Calculated results with some random noise added

Formula, Space group, Case, Method, Remark, Result
rock-salt MgO, -, "vacancy-mediated Na diffusion on the Mg sublattice, -3 charge state", approximate r²SCAN, "The guest and the vacancy have formal charges of one sign, so they may repel, and be kept together only by the definition", Em (3D) 1.63 eV
A-type La₂O₃, -, N dopant on an O site paired with a N dopant on an O site, approximate HSE, the host may rearrange around N_O(+2); the host may rearrange around N_O(+1); a level of N_O–N_O may be missing, association energy (positive = bound) for (N(O)-N(O))[3+] formed from N(O)[+] + N(O)[2+] 4.15 eV
Si2N2O, Cmc21, B on Si's site next to C on N's site, approximate HSE, B_Si–C_N(+2) has rearranged away from the named sites; the host may rearrange around B_Si–C_N(+2); B_Si–C_N can rearrange into a lower defect, association energy (positive = bound) for (B(Si)-C(N))[2+] formed from B(Si)[+] + C(N)[+] 2.59 eV
3C-SiC, -, antisite C on the Si sublattice paired with a N dopant on a C site, approximate HSE, -, (+/0) level relative to the valence band maximum 1.39 eV
monoclinic ZrO₂, "P2₁/c, No. 14", C dopant on an O site paired with a Nb dopant on a Zr site, approximate HSE, -, association energy (positive = bound) for (C(O)-Nb(Zr))[-] formed from C(O)[2-] + Nb(Zr)[+] 1.93 eV
w-AlN, -, Hf dopant on an Al site paired with a Si dopant on an Al site, approximate HSE, -, association energy (positive = bound) for (Hf(Al)-Si(Al))[+] formed from Hf(Al)[0] + Si(Al)[+] 0.21 eV
diamond-cubic Ge, -, "vacancy-mediated C diffusion on the Ge sublattice, neutral", approximate r²SCAN, "The final single points moved r2SCAN's barrier by -0.16 eV, so it depends on the k-points, or on which electronic state a run finds; At the lowest form or the saddle a carrier is only weakly bound, and spreads over much of the supercell", Em (3D) 1.92 eV
sapphire (Al₂O₃), -, Ga dopant on an Al site paired with a Mg dopant on an Al site, approximate HSE, -, association energy (positive = bound) for neutral defects 0.16 eV
HfSiO₄, "I4₁/amd, No. 141", Y dopant on a Hf site paired with the H interstitial, approximate HSE, -, (0/2-) level relative to the valence band maximum 5.17 eV
Ti, P63/mmc, "Cr migration by the vacancy mechanism, hcp, on Ti's site, paired with a vacancy of Ti", approximate r²SCAN, -, 2D migration barrier in the (0 0 1) plane 0.47 eV
rutile SnO2, P42/mnm, Sb on Sn's site next to a vacancy of Sn, approximate HSE, Sb_Sn–v_Sn can rearrange into a lower defect, (2-/3-) level relative to the valence band maximum 1.99 eV
wurtzite GaN, "P6₃mc, No. 186", N self-interstitial, approximate HSE, -, (3+/2+) level relative to the valence band maximum 0.07 eV
beta-Si3N4, P63/m, Al on Si's site next to C on Si's site, approximate HSE, -, (-/2-) level relative to the valence band maximum 4.02 eV
beta-Ga₂O₃, -, Li dopant on a Ga site paired with a N dopant on an O site, approximate HSE, -, association energy (positive = bound) for (Li(Ga)-N(O))[2-] formed from Li(Ga)[2-] + N(O)[0] -0.41 eV
rhombohedral LaAlO₃, -, "interstitial S (Sᵢ) diffusion, +2 charge state", approximate HSE, -, ΔEm ([1 2 1̄] direction) 2.2 eV
monoclinic HfO₂, -, Ba dopant on a Hf site paired with a Ba dopant on a Hf site, approximate HSE, a lower state of Ba_Hf–Ba_Hf(+1) may be missing, (+/0) level relative to the valence band maximum 0.78 eV
fcc Ni, -, interstitial N (Nᵢ) diffusion, approximate r²SCAN, -, Em (3D) 1.18 eV
zinc-blende BAs, -, Be dopant on a B site paired with an As vacancy, approximate HSE, Be_B–v_As(-1) can rearrange into a lower defect; Be_B–v_As can rearrange into a lower defect; v_As(0) can rearrange into a lower defect, association energy (positive = bound) for (Be(B)-V(As))[-] formed from Be(B)[-] + V(As)[0] 1.46 eV
garnet Y₃Al₅O₁₂, -, "interstitial Mo (Moᵢ) diffusion, +3 charge state, unpaired electrons: 3", approximate r²SCAN, -, Em (3D) 1.47 eV
InGaZnO₄, "P2/m, No. 10", "W dopant on an In site paired with a Zn vacancy, ordered alloy phase", approximate HSE, the host may rearrange around v_Zn(0), association energy (positive = bound) for neutral defects 4.32 eV
zinc-blende BN, -, "vacancy-mediated Zr diffusion on the B sublattice, -2 charge state", approximate r²SCAN, -, Em (3D) 5 eV
cubic Y₂O₃, "Ia3̄, No. 206", Ge dopant on an Y site paired with a Hf dopant on an Y site, approximate HSE, -, association energy (positive = bound) for neutral defects 3.23 eV
rhombohedral YOF, -, "interstitial P (Pᵢ) diffusion, -1 charge state", approximate HSE, -, Em (3D) 1.91 eV
Cu2O, Pn-3m, Zn on Cu's site next to Zn on Cu's site, approximate HSE, the host may rearrange around Zn_Cu–Zn_Cu(-1), association energy (positive = bound) for (Zn(Cu)-Zn(Cu))[-] formed from Zn(Cu)[-] + Zn(Cu)[0] 0.69 eV